Learned estimates of DFT results (not calculations)

P4/mmm FePt(100) on Fm-3m MgS(100) was studied in ML-r²SCAN+rVV10 with HSE06 band edges (remark: this method failed a lab check), where its Schottky barrier height for electrons equals 1.28 eV.

The (010) face of K2Na(CO3)(HCO3)·2H2O in Pnma (from the bulk band edges) was studied in ML-hybrid DFT (HSE06), where its ionization potential equals 6.24 eV.

Within ML-DFT (r2SCAN), the (111) face of NiFe2Te4 in C2/m is found to have a ΔE_HCOO* (r2SCAN) of -0.68 eV.

The (12-32) surface of Mn3As4O9 in R3m was studied in ML-DFT (r2SCAN), where its specific surface energy equals 0.40 J m-2.

Ag2BaGeS4(100) (I-42m) with a FeAl3Si2(110) (Pbcn) overlayer was studied in ML-r²SCAN+rVV10 with HSE06 band edges (remark: this method failed a lab check), where its Schottky barrier height for electrons equals 0.94 eV.

NaLi2Nb3O9 in R3c was studied in ML-DFT (r2SCAN), where its E_f equals -2.76 eV atom⁻¹.

Within ML-DFT (r2SCAN), a NbAu2/Si(001) Schottky junction is found to have an areal energy density of the interface of 0.91 J m-2.

Within ML-DFT (r2SCAN), Co8Ni23Os in P4/mmm is found to have a plasma frequency of 4.82 eV.